Machine-learning estimates, not calculations

orthorhombic CrB4 (101) with a cubic Pb (100) overlayer; estimated r²SCAN+rVV10; W_sep 1.5 J/m^2
interface between Al (111) and TaN-terminated TaN (0001) (ε-TaN structure); estimated r²SCAN+rVV10 (remark: this method has passed no lab check, and failed one on pairs that react); W_sep 2.25 J/m^2
orthorhombic RuAl2 (001) with a monoclinic Te2O5 (100) overlayer; estimated r²SCAN+rVV10; W_sep 3.17 J/m^2
tetragonal AgGaTe2 (110) with a cubic BN (110) overlayer; estimated r²SCAN+rVV10; W_sep 0.29 J/m^2
Os(0001) on Al-ended Ti3AlC2(0001) (312 MAX structure); estimated r²SCAN+rVV10 (remark: this method has passed no lab check, and failed one on pairs that react); W_sep 4.44 J/m^2
Ni(001) on Si2N2O(010) (sinoite structure); estimated r²SCAN+rVV10 (remark: this method failed its lab check); W_sep 2.63 J/m^2
P4/mmm MnPd(001) on Pm-3m ThRh3(100); estimated r²SCAN+rVV10; W_sep 5.55 J/m^2
cubic Cu2O (111) with a cubic LuRh2 (111) overlayer; estimated r²SCAN+rVV10 (remark: this method failed a lab check: work of separation); W_sep 3.28 J/m^2
cubic BaF2 (110) with a tetragonal ZnSnSb2 (110) overlayer; estimated r²SCAN+rVV10; W_sep 0.5 J/m^2
cubic MgCu2 (110) with a cubic LaNi2 (100) overlayer; estimated r²SCAN+rVV10; W_sep 2.91 J/m^2
hexagonal Ti2AlN (0001) with a rhombohedral Ni3C (01-12) overlayer; estimated r²SCAN+rVV10; W_sep 5.22 J/m^2
orthorhombic V2MoO8 (010) with a tetragonal Hf2Si (211) overlayer; estimated r²SCAN+rVV10 (remark: this method failed a lab check: work of separation); W_sep 3.9 J/m^2